Be4Mg3IrO8 (beryllium magnesium iridium oxide) in No. 166 was studied in ML-HSE06, where its estimated bandgap equals 1.46 eV. Li2ZrWN4 (lithium zirconium tungsten nitride) in No. 31 was studied in ML-r2SCAN, where its high-frequency dielectric constant equals 5.98. Ra-site Bi in RaMg3HfN4 (radium magnesium hafnium nitride) in No. 8 was studied in ML-HSE06 (remark: further charges may be stable), where its transition level ε(0/-1) measured from the VBM equals 2.30 eV. Within ML-r2SCAN, Rb3Sc3O4(OH)4·2H2O in No. 36 is found to have a CBM effective mass of 0.81 m0.